Neural-network predictions for materials that may not exist (not simulated directly):

We ran ML-r²SCAN+rVV10 on C20H16O2 (space group P21) and found that its electron density-of-states effective mass is 6 m_e. We ran ML-r²SCAN on KFeAlH6 (space group P312) and found that its electron density-of-states effective mass is 3 m_e.